{"compound": "LaSr6", "space_group": "P-1", "method": "ML-r2SCAN", "density ρ [g cm⁻³]": 2.91}
{"compound": "cubic Sr₃Ir₄Al₄", "space_group": "I-43m", "method": "ML-r2SCAN", "F_vib(50 K) [meV per atom]": 31.6}
{"compound": "La(111)/rock salt-type NaCl(001)", "method": "ML-r2SCAN+rVV10", "interlayer distance at the interface [angstrom]": 3.36}
{"compound": "cubic SnReO₄", "space_group": "P2₁3", "method": "ML-r2SCAN", "clamped-ion polarisability [Å³ per formula unit]": 12.0}